Rough figures, taken from calculations and perturbed at random

4H-SiC, defect pair of As replacing Si and As replacing Si by approximate hybrid DFT (HSE06) (remark: a level of As_Si–As_Si(0) may be missing) -> E_bind (positive means attraction) for neutral pair from neutral constituents -0.15 eV